Estimates, from a fitted model

Columns: ML-estimated volume per atom [Å³]; ML-estimated compression modulus [gigapascals]; ML-estimated highest phonon frequency [cm⁻¹]
Pb₂Mn₂Ni(SO)₂, 16.92 62 500
Pr₂Mn₃Sb₄Se₁₂ (C2/m, No. 12), 25.3 46 220
Sr₂B₆PbO₁₂, 11.76 56 1500
TeS₂, 26.2 16 380
Eu₂In₇Au, 25.7 53 170
HgCrO₃.₃S₀.₇, 14.93 66 1100
HoHf₃Al₇, 18.25 110 350
NaMn₆Ga₃H₄₂S₂O₃₈, 8.93 41 3300
K₉Lu₃Si₁₂O₃₂H₂, 14.53 57 1400
FeCr2Se4O16, 13.45 55 980
LiH6C3N2Cl, 10.62 14 3300
Br₃CsH₄Na₂O₂, 20.0 15 2400
Al₂SnP₂H₁₈S₁₈ (P1̄, No. 2), 17.24 12 2300
CaSm₂O₄, 14.74 110 590
BPSe, 17.23 37 880
La6FeO2 (P-62m), 25.6 54 280